Estimated by a model fitted to DFT

β-Si3N4, single P atom replacing N immediately neighbouring the Li_Si substitutional defect
functional: ML-predicted HSE06
defect-pair binding energy for Li_Si(0) + P_N(+1) → Li_Si–P_N(+1): 5.25 eV

wurtzite GaN (P63mc), nearest-neighbor pair of a H interstitial and interstitial Be
functional: ML-HSE06
binding energy (positive if they attract) (Be_i(+2) + H_i(+1) → Be_i–H_i(+3)): -0.73 eV

h-BN (P63/mmc), P_B substitutional defect immediately neighbouring the C-on-N substitution
functional: estimated HSE06
complex binding energy with E_F at the conduction band's bottom: 0.35 eV

monoclinic HfO2, H_i-Hf_i complex
functional: ML-predicted HSE06
pair binding energy for a Fermi level at the host's own trapped hole's level: -0.66 eV

HfZrO4 (Pc), S substituting for O directly beside the Ga_Zr substitutional defect, an ordered alloy
functional: ML-HSE06
binding energy evaluated at the host's own trapped hole's level: 2.57 eV

theta-Al2O3 (C2/m), Ga_Al-Li_i pair
functional: surrogate HSE06
charge-conserving binding energy for Ga_Al(0) + Li_i(+1) → Ga_Al–Li_i(+1): 0.03 eV

zinc-blende InP (F-43m), interstitial Mn atom adjacent to a vacancy on the In sublattice
functional: ML-HSE06
binding energy (positive if they attract) (between neutral defects): 2.9 eV

wurtzite ZnO, nearest-neighbor pair of a S_O substitution and a potassium atom occupying a zinc site
functional: ML-estimated HSE06
pair binding energy (K_Zn(+1) + S_O(+2) → K_Zn–S_O(+3)): 2.93 eV

rutile SnO2, single N atom replacing O in the first coordination shell of one N atom in place of a host O atom
functional: ML-estimated HSE06
complex binding energy, N_O(0) + N_O(+4) → N_O–N_O(+4): 3.51 eV

wurtzite AlN, In at an Al site paired with a H_i interstitial
functional: estimated HSE06
binding energy (positive if they attract) (In_Al(0) + H_i(-1) → In_Al–H_i(-1)): 0.19 eV

2H-WSe2, 1NN complex of interstitial N with the As_Se substitutional defect
functional: surrogate HSE06
binding energy at E_F = the conduction band's bottom: -0.22 eV

diamond-cubic Ge, Ga on Ge's site next to interstitial Be
functional: surrogate HSE06
binding energy (positive if they attract) (Ga_Ge(-1) + Be_i(+2) → Ga_Ge–Be_i(+1)): 0.87 eV